Approximate values: calculated results with some random noise added.

We consider In0.5Ga0.5As on InP(001) with Cl incorporated interstitially at the interface (sheet concentration of 1.43×10¹⁴ atoms/cm²) (remark: a nearly equal site gives another shift), for which the approximate r²SCAN change in the band offsets of In0.5Ga0.5As relative to InP is -0.1 eV.
Property: interfacial segregation energy relative to bulk Si0.5Ge0.5; system: Na_i at the Si0.5Ge0.5/Si(110) heterointerface (sheet concentration of 1.19×10¹⁴ atoms/cm²) (remark: the alloy is an ordered stand-in); approximate HSE value: about 0.1 eV.
Evaluating the lowest calculated energy vs. the NN pair (charge 0, separation 3.79 Å) for the F-Cu pair (F_O–Cu_Zn) in zinc oxide (ZnO) with approximate r²SCAN gives 0.41 eV.
In the case of Si on Hf's site next to Y on Hf's site in HfO2 (Pca21), the Eb (positive means attraction) for Si_Hf^0 + Y_Hf^- → (Si_Hf-Y_Hf)^- from approximate r²SCAN is 0.5 eV.
Approximate r2SCAN+rVV10 with HSE06 band edges | cubic ErAuSn(110) grown on tetragonal InGaAs2(112) [zincblende (110)] (remark: 4f levels left out) | valence band offset ΔEv (positive if lower in InGaAs2) | about -0.10 eV
For the H-Ge pair (H_i–Ge_Al) in aluminum nitride (AlN), the approximate HSE metastable (+/2+) charge transition level above the VBM is 4.22 eV.
Estimated unrelaxed work of separation for the a-ZrO2–crystalline Mo3WC4 interface, with 7 O/nm² at the interface (remark: a learned potential made the glass) (approximate r²SCAN): about 2.9 J/m2.
Going by approximate HSE, the metastable (3-/2-) charge transition level above the VBM for the Y-Si pair (Y_Al–Si_Al) in sapphire (Al2O3) (remark: Si_Al–Y_Al(-3) may not be converged; some electrons of Si_Al–Y_Al(-3) may be the host's own) should be about 7.65 eV.
